Estimates from a network trained on simulations for known or invented materials.

Ca₂SnTeFr₂ [No. 36] / ML-r²SCAN+rVV10 / bulk modulus: 17.4 GPa